Formula & Space group & Functional & Remark & Result \\
\hline
Fe3Al(110) [Fm-3m]/MgF2(110) [P42/mnm] & - & ML-r²SCAN+rVV10 & this method failed a lab check & ideal work of separation 0.60 J m-2 \\
(21-32) Mg2Pd3In3 surface & P63/mcm, hexagonal & ML-r²SCAN & - & workfunction 4.09 eV \\
SrSnO3/LaAl0.25Sc0.75O3, (001) orientation, at the in-plane lattice constant of PbHfO3 & - & an ML model of a dielectric-dependent hybrid+SOC & this method failed a lab check & VBO (SrSnO3 − LaAl0.25Sc0.75O3) -0.61 eV \\
(011) Fe2ZrO5 surface & Cmcm, orthorhombic & ML-r²SCAN & - & ionization potential (IP) 5.86 eV \\